Estimated by a model fitted to DFT

We ran estimated DFT-HSE06 on a complex of a C interstitial and Bi at the Si position (C_i–Bi_Si) in 4H-silicon carbide and found that its binding energy (positive if they attract) (Fermi level at the conduction band's bottom) is 0.34 eV.

When a complex of a substitutional P dopant and a substitutional C dopant (P_Si–C_Si) in c-silicon is calculated with estimated DFT-HSE06, the binding energy (positive if they attract) (between neutral defects) is -0.09 eV.

When a complex of O in an interstitial position and O at the Si position (O_i–O_Si) in zinc-blende Si0.5Ge0.5 (ordered alloy structure) is calculated with ML-DFT-HSE06, the binding energy (positive if they attract) (O_Si(+1) + O_i(0) → O_Si–O_i(+1)) is 0.88 eV.

When a complex of an O-site vacancy and Ta at the Zn position (V_O–Ta_Zn) in wurtzite zinc oxide is calculated with ML-estimated DFT-HSE06 (remark: shallow levels aren't counted), the transition level above valence band (+5/+3) is 0.46 eV.

We ran ML-estimated DFT-HSE06 on Ga-vacancy-assisted migration of Ga-site P in β-gallium oxide (q = -3) and found that its migration barrier is 3.46 eV.

We ran estimated DFT-HSE06 on a complex of a substitutional vanadium dopant and a substitutional S dopant in carbon (space group Fd-3m, #227) and found that its binding energy (positive if they attract) (S_C(+1) + vanadium_C(0) → S_C–vanadium_C(+1)) is 2.38 eV.

When Co diffusing interstitially in monoclinic hafnium oxide (q = +1) is calculated with ML-estimated DFT-r2SCAN, the migration barrier is 2.99 eV.

We ran ML-predicted DFT-HSE06 on vanadium migration by the interstitial mechanism in ZnTe (space group F-43m) (zinc-blende, charge 0) and found that its migration barrier is 1.09 eV.